Machine-learning estimates, not calculations

Q: What does estimated r2SCAN+rVV10 give for Pm-3m YB6(111) on I-42d CuGaSe2(103) (remark: this method failed a lab check: work of separation)?
A: The W_sep is 0.94 J/m^2.

Q: What does estimated r2SCAN+rVV10 give for a Li(110) coating on CaTiO3(001) (orthorhombic perovskite structure) (remark: this method failed a lab check: a work of adhesion's change between two substrates)?
A: The W_sep is 1.28 J/m^2.

Task: estimate the estimated r2SCAN+rVV10 result for P63/mmc Ti3Al(10-10) deposited on P6/mmm La10Si8O3(10-10).
Answer: W_sep 2.82 J/m^2

Q: What does estimated r2SCAN+rVV10 give for F-43m CuI(110) deposited on Cmc21 BaZnF4(010)?
A: The W_sep is 0.36 J/m^2.